# Properties predicted by machine learning

ML-r²SCAN+rVV10 with HSE06 band edges run on Ta(110) on SrF2(110) (fluorite structure) finished: n-type Schottky barrier = 2.50 eV